Estimates, from a fitted model

Inset: Ni3U; ML-estimated ΔH_f = -0.44 eV/atom.